Machine-learning estimates, not calculations

At the ML-predicted HSE06 hybrid DFT level, the Zr–Hf complex (Zr_Hf–Hfᵢ) in o-hafnium oxide (Pca2₁) shows a pair binding energy for Zr_Hf× + Hfᵢ′′ → (Zr_Hf-Hfᵢ)′′ (positive if bound) of 0.44 eV. At the ML-estimated r2SCAN meta-GGA level, migration of the C interstitial in diamond-cubic silicon (1- charge state) shows a migration barrier of 0.5 eV. According to ML-HSE06 hybrid DFT, Ga-site Si next to an interstitial vanadium atom in wurtzite gallium nitride has a pair binding energy for Fermi energy at the conduction band edge (positive if bound) of 0.29 eV. According to surrogate HSE06 hybrid DFT, the P–P complex (P_Al–P_Al) in 2H-aluminum nitride has a pair binding energy for neutral pair from neutral constituents (positive if bound) of 1.3 eV. According to ML-HSE06 hybrid DFT, B on Si's site next to Re on Si's site in alpha-quartz SiO2 (P3221) has a pair binding energy for B_Si× + Re_Si• → (B_Si-Re_Si)• (positive if bound) of 1.97 eV. According to ML-predicted HSE06 hybrid DFT, the Ge–Mg complex (Ge_C–Mg_Si) in 4H-silicon carbide has a pair binding energy for Ge_C× + Mg_Si• → (Ge_C-Mg_Si)• (positive if bound) of 1.27 eV. According to estimated HSE06 hybrid DFT, the As–Be complex (As_O–Beᵢ) in α-alumina (R3̄c) has a pair binding energy for Fermi energy at the valence band edge (positive if bound) of -2.56 eV. At the estimated HSE06 hybrid DFT level, Ga on O's site next to interstitial C in monoclinic ZrO2 (P21/c) shows a pair binding energy for Ga_O× + Cᵢ× → (Ga_O-Cᵢ)× (positive if bound) of 2.1 eV.